ML-r²SCAN+rVV10 gives NpCsTe₂ [P6₃/mmc] a bandgap calculated with spin–orbit coupling (SOC) of 0.55 eV.
ML-r2SCAN meta-GGA predicts that PdAgRbCl₆ [P312] has an Eg (r2SCAN, no SOC) of 0.96 eV.
ML-r2SCAN meta-GGA gives Ni₂GdSi₂ [P4/nmm] a C44 of 95.7 GPa.
ML-r²SCAN+rVV10 predicts that Fm-3m InTe(111) on Fd-3m Si(100) has an interface dipole barrier of -0.49 eV.
ML-r²SCAN shifted to the HSE06 gap predicts that CuRbF₆ [R3̄m] has a zero-frequency electronic birefringence Δn(0) of 0.029.
ML-r2SCAN meta-GGA gives Be4Te3S [P-43m] an energy offset between the first and second valence bands of 0.000 eV.
ML-r²SCAN+rVV10 gives Cs(100) deposited on HfSiS(001) a minimum atom–atom distance between film and substrate of 3.39 angstrom.
ML-r2SCAN meta-GGA predicts that Si₄NbSb [P1̄] has an ε″ (interband, 0.5 eV) of 25.1.
ML-r2SCAN meta-GGA gives Ni2Ir3 [P63/mmc] a C44 of 114.0 GPa.
ML-DD-r²SCANH with spin-orbit coupling gives Mo₂Y₃SbO₁₂ [P2] an energy by which the lowest direct gap exceeds the band gap with the DD-r2SCANH functional of 0.049 eV.
ML-r2SCAN meta-GGA predicts that RhCrSn₂ [P4/mmm] has an ε″ (interband, 1.5 eV) of 25.0.
ML-r2SCAN meta-GGA gives In₃Pd₂Gd₃ [Pmma] an interconnect figure of merit ρλ of 23.1 ×10⁻¹⁶ Ω m².